a film of hexagonal Yb3Si5(10-10) on cubic CdS(110) was studied in ML-r2SCAN+rVV10 (remark: this method failed a lab check), where its interfacial work of separation equals 1.29 J m-2.

P6322 SrTa4O11(10-12) on F-43m BP(110) was studied in ML-r2SCAN+rVV10 (remark: this method failed a lab check), where its interfacial work of separation equals 1.29 J m-2.

Fm-3m NaH(100) on I-42d CuAlS2(110), fit 2 was studied in ML-r2SCAN+rVV10 (remark: this method failed a lab check), where its interfacial work of separation equals 0.70 J m-2.

a film of full-Heusler Co2MnGe(100) on cubic TaN(100) was studied in ML-r2SCAN+rVV10 (remark: this method failed a lab check), where its interfacial work of separation equals 4.55 J m-2.

Within ML-r2SCAN+rVV10, a film of PbFCl-type LaSF(001) on cubic Mg3NF3(100) (remark: this method failed a lab check) is found to have an interfacial work of separation of 0.72 J m-2.

Cmcm YSi(010) on I4/m Ti4O5(001) was studied in ML-r2SCAN+rVV10 (remark: this method failed a lab check), where its interfacial work of separation equals 1.52 J m-2.

a film of tetragonal Si3Ge(110) [diamond structure (100)] on hexagonal SrAg5(10-10) was studied in ML-r2SCAN+rVV10 (remark: this method failed a lab check), where its interfacial work of separation equals 1.92 J m-2.

Within ML-r2SCAN+rVV10, P21/c SrBiO3(011) on Fm-3m SnF3(100) (remark: this method failed a lab check) is found to have an interfacial work of separation of 1.06 J m-2.

a film of trigonal BaMg2Sb2(0001) on orthorhombic V2B3(010) was studied in ML-r2SCAN+rVV10 (remark: this method failed a lab check), where its interfacial work of separation equals 2.34 J m-2.

Within ML-r2SCAN+rVV10, R-3c GaF3(01-12) on Pmc21 AlGaN2(010) [wurtzite (10-10)] (remark: this method failed a lab check) is found to have an interfacial work of separation of 1.35 J m-2.

a film of tetragonal Ir3Si(101) on ζ-Fe2N-type W2C(101) was studied in ML-r2SCAN+rVV10 (remark: this method failed a lab check), where its interfacial work of separation equals 5.24 J m-2.

Within ML-r2SCAN+rVV10, a film of SnSe(100) (Pnma) on rhombohedral CaPdF6(01-12) (remark: this method failed a lab check) is found to have an interfacial work of separation of 0.78 J m-2.

Within ML-r2SCAN+rVV10, I41md TaP(001) on P63/mmc Li3As(10-10), fit 3 (remark: this method failed a lab check) is found to have an interfacial work of separation of 1.70 J m-2.

Within ML-r2SCAN+rVV10, a film of tetragonal CuAlSe2(103) on orthorhombic Ag2BaSnS4(001) (remark: this method failed a lab check) is found to have an interfacial work of separation of 0.76 J m-2.

Within ML-r2SCAN+rVV10, I4/mmm NbPd3(001) on Fm-3m NaI(100) (remark: this method failed a lab check) is found to have an interfacial work of separation of 0.78 J m-2.

Within ML-r2SCAN+rVV10, a film of orthorhombic Sr2Sn(100) on monoclinic InTaO4(110) (remark: this method failed a lab check) is found to have an interfacial work of separation of 1.75 J m-2.

a film of cubic SrTe(100) on cubic ZnGa2O4(100) was studied in ML-r2SCAN+rVV10 (remark: this method failed a lab check), where its interfacial work of separation equals 1.20 J m-2.

Within ML-r2SCAN+rVV10, a film of cubic V3Sb(110) on tetragonal AgGaS2(110) (remark: this method failed a lab check) is found to have an interfacial work of separation of 3.53 J m-2.

a film of tetragonal Ni3P(110) on cubic RuS2(100) was studied in ML-r2SCAN+rVV10 (remark: this method failed a lab check), where its interfacial work of separation equals 1.89 J m-2.

a film of hexagonal Ru(0001) on B1 MgO(100) was studied in ML-r2SCAN+rVV10 (remark: this method failed a lab check), where its interfacial work of separation equals 0.92 J m-2.

a film of tetragonal AgYTe2(100) on hexagonal PbI2(0001) [4H polytype] was studied in ML-r2SCAN+rVV10 (remark: this method failed a lab check), where its interfacial work of separation equals 0.14 J m-2.

Pnma YF3(010) on R-3c Al2O3(0001) was studied in ML-r2SCAN+rVV10 (remark: this method failed a lab check), where its interfacial work of separation equals 1.17 J m-2.

Within ML-r2SCAN+rVV10, Fddd TiSi2(001) on P2/c InTaO4(110) (remark: this method failed a lab check) is found to have an interfacial work of separation of 1.85 J m-2.

a film of face-centered cubic Au(111) on hexagonal K3Sb(0001) was studied in ML-r2SCAN+rVV10 (remark: this method failed a lab check), where its interfacial work of separation equals 0.88 J m-2.

Within ML-r2SCAN+rVV10, P4/nmm SrHCl(001) on P63/mmc BaAgP(11-20) (remark: this method failed a lab check) is found to have an interfacial work of separation of 0.42 J m-2.

Within ML-r2SCAN+rVV10, Fm-3m K2S(110) on F-43m GaAs(110) (remark: this method failed a lab check) is found to have an interfacial work of separation of 0.72 J m-2.

a film of rhombohedral As(0001) on cubic PbS(100) was studied in ML-r2SCAN+rVV10 (remark: this method failed a lab check), where its interfacial work of separation equals 0.41 J m-2.

Within ML-r2SCAN+rVV10, a film of cubic RbF(100) on NaCl-type NaI(100), coincidence cell 2 (remark: this method failed a lab check) is found to have an interfacial work of separation of 0.24 J m-2.

a film of orthorhombic BiTi8O7(010) on tetragonal K2PdCl4(111) was studied in ML-r2SCAN+rVV10 (remark: this method failed a lab check), where its interfacial work of separation equals 1.29 J m-2.

Cmcm BaZnOS(010) on F-43m GaAs(100), fit 2 was studied in ML-r2SCAN+rVV10 (remark: this method failed a lab check), where its interfacial work of separation equals 0.58 J m-2.

Within ML-r2SCAN+rVV10, R-3c Al2O3(0001) on I222 Ag2BaSnSe4(001) (remark: this method failed a lab check) is found to have an interfacial work of separation of 0.70 J m-2.

a film of trigonal AlPO4(0001) on orthorhombic Ba2PdF6(100) was studied in ML-r2SCAN+rVV10 (remark: this method failed a lab check), where its interfacial work of separation equals 1.59 J m-2.